Estimates, from a fitted model

For each compound: ML-estimated E_g [electronvolts]; ML-estimated elastic modulus [gigapascals]; ML-estimated coefficient of linear thermal expansion [10⁻⁶/K]
Ge0.1Te0.2Pb0.9Se0.8, 0.25, 62, 20
GdHf6Mn4Ni3O13, 1.7, 196, 8
Sr3TeSe6, 1.5, 47.8, 18
Ca4Sb0.06As1.94S (I-42d), 1.8, 77, 16
Fe0.32Eu0.68VO4, 2.6, 119, 6.1
Ru0.98Os0.02Sb2, 0.27, 198, 9
NdTlS2, 2.1, 61, 15
CdIn8Se0.78Te12.22, 1.0, 34.3, 11
Pb0.95Sn0.05Te0.6Se0.35S0.05, 0.24, 61, 20
Dy4Ti(TeO)4, 0.15, 73, 15
O2Te25, 0.47, 39.5, 25
cesium hexabromoselenate(IV), 2.2, 18.1, 43
Re3P6.3As0.7 (Im-3m), 0.53, 333, 6.7
Sr5Sn0.8Ge1.2P6, 1.2, 70, 13
Sr1.8Ca0.2NiWO6, 3.2, 175, 11
KNbS0.4Se1.6O7, 3.8, 56, 21